Estimates for ideal, clean interfaces

PdTe(10-10) [P6_3/mmc]/Pr2O2Te(103) [I4/mmm] junction | ML-predicted r²SCAN+rVV10 (remark: this method failed a lab check: work of separation) | work of interfacial separation: 0.62 J m⁻²
Mo5Si3(110) [I4/mcm]/Hf2S(10-12) [P6_3/mmc] junction | ML-predicted r²SCAN+rVV10 | work of interfacial separation: 3.66 J m⁻²
K2Te(110) [Fm-3m]/SiO2(100) [P4_12_12] junction | ML-predicted r²SCAN+rVV10 | work of interfacial separation: 1.45 J m⁻²
Nb3B2(100) [P4/mbm]/CdSnP2(101) [I-42d] junction | ML-predicted r²SCAN+rVV10 (remark: this method failed a lab check: work of separation) | work of interfacial separation: 2.93 J m⁻²